Surrogate-model predictions for real and hypothetical materials (not first-principles results).

| Crystal | Symmetry | Case | Theory | Remark | Transition level above valence band (0/-1) [eV] |
|---|---|---|---|---|---|
| Lu2WO6 | P212121 | Ta on W's site | ML-hybrid DFT (HSE06) | further charges may be stable | 1.1 |
| Cs2GeS3 | C2/m, monoclinic | N on the S site (N_{S}) | ML-hybrid DFT (HSE06) | further charges may be stable | 1.6 |